- CeO2(111)/BiPO4(10-10) stack: ML-r2SCAN+rVV10 with HSE06 band edges valence band lineup (CeO2 measured from BiPO4) 0.70 eV